Compound & Space group & System & Functional & Result \\
\hline
MnNO₃ & P-31m, No. 162 & at a temperature of 300 K & ML-DFT-r2SCAN & four-phonon percentage of the total scattering rate of heat-carrying phonons 17 \\
CsP₃S₂ & P-3m1, No. 164 & - & ML-r2SCAN+rVV10 & effective mass of holes in the c direction 3 m₀ \\